crystal & symmetry & functional & remark & result \\
\hline
rhombohedral Fe$_3$ZnV$_{35}$Zr$_{14}$ & R$\bar{3}$m & ML-LDA & - & E$_f$ 0.0 eV/atom \\
Ti$_3$Pd$_5$ on top of diamond(001) & - & ML-r2SCAN with HSE06 band edges & this method failed a lab check & n-SBH 3.9 eV \\